- amorphous (ZnO)$_{0.605}$(WO$_{3}$)$_{0.369}$(In$_{2}$O$_{3}$)$_{0.026}$: ML-r²SCAN+rVV10 (remark: a learned potential made the glass) volumetric mass density 6.04 g/cm³
- interface of K$_{0.5}$Ag$_{0.5}$Ta$_{0.75}$Nb$_{0.25}$O$_{3}$ with SrSn$_{0.5}$Ti$_{0.5}$O$_{3}$, pseudomorphic on LaGa$_{0.25}$Sc$_{0.75}$O$_{3}$(001): an ML model of a dielectric-dependent hybrid with spin–orbit coupling (remark: this method failed a lab check) conduction band offset E$_{c}$(SrSn$_{0.5}$Ti$_{0.5}$O$_{3}$) − E$_{c}$(K$_{0.5}$Ag$_{0.5}$Ta$_{0.75}$Nb$_{0.25}$O$_{3}$) 1.37 eV
- LaAl0.75Y0.25O3/KTaO3 on SrTiO3(001): an ML model of a dielectric-dependent hybrid with spin–orbit coupling (remark: this method failed a lab check) valence band offset E$_{v}$(LaAl$_{0.75}$Y$_{0.25}$O$_{3}$) − E$_{v}$(KTaO$_{3}$) 0.18 eV
- cubic Cu$_{2}$O(111)/cubic KZnF$_{3}$(100) heterointerface: ML-r²SCAN+rVV10 with HSE06 band edges valence band offset E$_{v}$(Cu$_{2}$O) − E$_{v}$(KZnF$_{3}$) 3.12 eV
- Ba1 Nb3 O6 (P$\bar{6}$2m, #189): ML-DFT (PBEsol) shear modulus 59 GPa
- Al5 Zn2 Zr1 (I4/mmm, #139): ML-r2SCAN meta-GGA predicted band-gap energy 0.00 eV
- Hf3GeO8 (P-43m), Cr on Hf's site: ML-HSE06 hybrid DFT (remark: further charges may be stable) transition level ε(+/0) measured from the VBM 1.07 eV
- Mn4 Nb1 Se6 (Pm$\bar{3}$m, #221): ML-r2SCAN meta-GGA mean linear CTE at 300 K 14.9 ×10⁻⁶ K⁻¹
- monolayer SnSe2 on Y(0001): ML-r²SCAN+rVV10 with HSE06 band edges (remark: this method failed a lab check) Schottky barrier height for electrons 0.27 eV
- Ag1 P2 (P2$_{1}$/c, #14), Mg interstitial, at the allowed chemical potentials that minimize its formation energy: ML-r²SCAN+rVV10 with HSE06 band edges (remark: further charges may be stable) defect formation enthalpy with the Fermi energy at midgap 2.67 eV
- scheelite-type SrCrO$_{4}$: ML-r2SCAN meta-GGA effective mass of holes 4.5 m_0
- Sr3In2P4 (Pnnm), Mg on In's site: ML-HSE06 hybrid DFT (remark: further charges may be stable) transition level ε(+/0) measured from the VBM 0.01 eV
- I1 Na3 O1 (Pm$\bar{3}$m, #221), Cl-on-O substitution: ML-DD-RSH-CAM (remark: further charges may be stable) transition level ε(+/0) measured from the VBM 4.60 eV
- CuAu(101)–Li-ended LiAlO$_{2}$(101) interface: ML-r²SCAN+rVV10 with HSE06 band edges Schottky barrier height for electrons 3.20 eV
- (001) B4 Dy9 P4 Zn3 surface (P2/m, #10): ML-r2SCAN meta-GGA work function 3.56 eV
- a-SiO$_{2}$/a-HfO$_{2}$ interface with BO_x interlayer (B dose 3.6×10¹⁴ cm⁻²): ML-r2SCAN meta-GGA (remark: a learned potential made the glass; this method failed a lab check; the HfO2 is largely crystalline) V$_{t}$ shift -0.140 V
- (001) Fe3 Ge3 Ni1 surface (C2/m, #12): ML-BEEF-vdW, on RPBE's structures E$_{ads}$(H) from BEEF-vdW -0.35 eV
- C$_{10}$H$_{16}$ClN (P2$_{1}$, #4): ML-r²SCAN+rVV10 effective mass of holes 9.3 m_0
- (11$\bar{2}$1) Al2 Fe1 Zr6 surface (P$\bar{6}$2m, #189): an ML model of the study of adsorption in HSE06 (starting from r²SCAN's structures) HSE06 adsorption energy of N -3.04 eV
- Mg4Ag7Au16 (Immm), (031) surface: ML-r2SCAN meta-GGA work function 4.59 eV
- (221) Ga2 Si2 Zn1 surface (P4/mbm, #127): ML-r2SCAN meta-GGA γ$_{surf}$ 0.61 J/m²
- amorphous (Nb$_{2}$O$_{5}$)$_{0.176}$(TiO$_{2}$)$_{0.294}$(HfO$_{2}$)$_{0.271}$(ZrO$_{2}$)$_{0.259}$: ML-r²SCAN+rVV10 (remark: a learned potential made the glass) Young's modulus (Y) 115 GPa
- Gd1 Mg1 (Pm$\bar{3}$m, #221): ML-DFT (PBEsol) bulk resistivity at room temperature 51 μΩ·cm
- Ag3 Al2 La1 (Cmmm, #65): ML-r2SCAN meta-GGA shear modulus 46.3 GPa